# Machine-learning estimates for real and hypothetical materials (not calculations)

| compound | method | free energy of segregation to grain boundaries [eV] |
|---|---|---|
| Bi in an hcp Co matrix (T = 550 K) | ML-DFT-r2SCAN | -1.0 |
| F dissolved in Ag at 650 K | ML-DFT-r2SCAN | -0.6 |
| S dissolved in Ta at 550 K | ML-DFT-r2SCAN | -2.3 |
| Pd in Co at 600 K | ML-DFT-r2SCAN | -0.3 |
| Re dissolved in Pd at 550 K | ML-DFT-r2SCAN | -0.2 |
| Re dissolved in Ti at 700 K | ML-DFT-r2SCAN | -0.4 |
| Fe dissolved in Ru at 600 K | ML-DFT-r2SCAN | -0.3 |
| B dissolved in Mo at 800 K | ML-DFT-r2SCAN | -2.9 |
| N dissolved in Rh at 450 K | ML-DFT-r2SCAN | -0.9 |
| Ru dissolved in Al at 400 K | ML-DFT-r2SCAN | -0.5 |
| N dissolved in Ni at 400 K | ML-DFT-r2SCAN | -0.9 |
| Se dissolved in Cu at 900 K | ML-DFT-r2SCAN | -0.8 |